Learned estimates of DFT results for materials that may not exist (not simulated directly)

ML-r²SCAN+U gives NaMnWO5 in Cm an estimated band gap of 1.24 eV.

ML-r²SCAN+rVV10 with HSE06 band edges predicts that a cubic V3Sn(110)/rhombohedral KTbS2(0001) Schottky contact (remark: this method failed a lab check; 4f levels left out) has an E_c − E_F at the interface of 1.85 eV.

ML-r2SCAN gives Ce3Sc2HfO9 in P-3m1 a plasma frequency of 0.79 eV.

ML-HSE06 gives TiSiO3 in C2/m an ε_inf of 4.34.

ML-r²SCAN+rVV10 with HSE06 band edges gives a cubic TmTl(110)/tetragonal LaCuOSe(101) Schottky contact (remark: this method failed a lab check; 4f levels left out) an E_c − E_F at the interface of 1.00 eV.

an ML model of the study of adsorption in HSE06+D4 (starting from r²SCAN+rVV10's structures) predicts that Au2TaSe3 (001) in C2/m has an O* adsorption energy ΔE_ads (hybrid DFT, HSE06+D4) of 2.01 eV.

ML-r2SCAN predicts that La3Au3N4 in I-43d (remark: without LO-TO splitting) has a highest phonon wavenumber at q = 0 (without LO–TO splitting) of 549 1/cm.

ML-r2SCAN gives Ca2SnPF3 in P6_3mc an estimated band gap of 1.40 eV.

ML-r²SCAN with HSE06's shift gives non-crystalline Ge29S5Se45Te21 (remark: a learned potential made the glass; this method failed a lab check) an estimated Tauc band gap of 1.16 eV.

ML-HSE06 gives CuGaAlF7 (100) in P-1 (from the bulk band edges) a VBM depth below vacuum of 7.00 eV.

ML-r2SCAN gives a dilute Cu dopant in iridium in Fm-3m a solution enthalpy referenced to the pure solute element of 0.48 eV.

an ML model of a dielectric-dependent hybrid + spin-orbit coupling gives β-Ga2O3/β-Al0.25Ga1.75O3 on β-Al1.5Ga0.5O3(001) (remark: this method failed a lab check) a valence band discontinuity ΔE_v (positive if higher in β-Ga2O3) of 0.00 eV.

ML-r²SCAN with HSE06 band edges predicts that MoRh3 on 3C-SiC(110) (remark: this method failed a lab check) has an E_c − E_F at the interface of 0.72 eV.

ML-r2SCAN gives K2Ag2TeSF12 in P1 an estimated band gap of 3.10 eV.

ML-r²SCAN+rVV10 with HSE06 band edges gives Ba on Te's site in Ba2Ag2ThTe5 in C2/m (remark: further charges may be stable) a (−/0) acceptor level above the valence band of 1.12 eV.

ML-HSE06 gives Mn substituting for Ti (Mn_Ti) in SrTi5O11 in P2_1/c (remark: further charges may be stable) a (0/+) donor level above the valence band of 0.67 eV.

ML-PBEsol gives Zr6CrAs2 in P-62m a bulk resistivity at room temperature of 113 micro-ohm cm.

ML-r²SCAN+rVV10 predicts that amorphous Ta74Nb26 oxide (remark: a learned potential made the glass) has a formation energy per atom (E_form) of -2.98 eV/atom.

ML-r2SCAN predicts that Cs3Ni6Sn9Ge2Pd2 in P-3m1 has an estimated band gap of 0.00 eV.

an ML model of a dielectric-dependent hybrid + spin-orbit coupling gives PbHf0.75Sn0.25O3/LaScO3 on SrTiO3(001) (remark: this method failed a lab check) a conduction band discontinuity ΔE_c (positive if higher in LaScO3) of 2.39 eV.

ML-HSE06 on a learned potential's paths predicts that Cs migration by the interstitial mechanism in Cs4CdP2 in R-3m (charge: 3, path: the easiest) has a migration energy barrier of 0.22 eV.

ML-r2SCAN predicts that a dilute Co dopant in wolfram has a solution enthalpy referenced to the pure solute element of 1.19 eV.

ML-r²SCAN+rVV10 predicts that AuSbMg (100) in P2_13 has a VBM depth below vacuum of 4.50 eV.

ML-r²SCAN+rVV10 with HSE06 band edges gives monoclinic BiVO4(11-1) grown on SiO2(001) [P4_12_12] a valence band discontinuity ΔE_v (positive if higher in BiVO4) of 1.62 eV.